## non-crystalline Ga0.87Ta0.13O1.15N0.32
ML-DFT (r2SCAN) results
remark: a learned potential made the glass
per-atom formation energy: -1.98 eV per atom

## amorphous As32Si8Se60
ML-r²SCAN+D3 results
remark: a learned potential made the glass
per-atom formation energy: -0.11 eV per atom

## non-crystalline Ge17Te17Se6S60 (at.%)
ML-r²SCAN+D3 results
remark: a learned potential made the glass
per-atom formation energy: -0.09 eV per atom

## non-crystalline (SiO2)0.568(Y2O3)0.183(SrO)0.249
ML-DFT (r2SCAN) results
remark: a learned potential made the glass
per-atom formation energy: -3.32 eV per atom